Estimated by a model fitted to DFT

{"compound": "Al3Sc(111) on NbC(110) (rock salt structure)", "method": "ML-r2SCAN+rVV10", "remark": "this method has passed no lab check, and failed one on pairs that react", "separation work [J/m²]": 3.44}
{"compound": "I4/mmm Pa(101) on C2/m AlNbO4(110)", "method": "ML-r2SCAN+rVV10", "remark": "this method failed a lab check: work of separation", "ideal work of separation (W_sep) [J/m²]": 2.68}